Output of a DFT surrogate for known or invented materials (not calculations)

ML-r2SCAN+rVV10 run on ZrW2(100) grown on Sb2Te(0001), fit 2 (remark: this method failed a lab check) finished: work of separation = 3.11 J/m²
ML-r2SCAN meta-GGA run on cubic Sc3HfH8 (Pm-3m) finished: bulk modulus = 119 GPa